Estimates from a network trained on simulations for known or invented materials (not first-principles results).

ML-DFT-r2SCAN gives CuAg4Sb16Au3 in #148 a real part ε1 of the complex permittivity for 633 nm light of -14.1.

ML-DFT-HSE06 gives CaSr2SbCl3 in #19 a predicted SOC-corrected band gap of 2.17 eV.

ML-DFT-r2SCAN gives Al2Pt3W in #123 a density of states at the Fermi level of 0.351 per eV per atom.

ML-DFT-r2SCAN predicts that BiMn3Ba2K2S9 in #36 (evaluated at temperature T = 300 K) has a c-axis lattice thermal conductivity of 0.60 W m-1 K-1.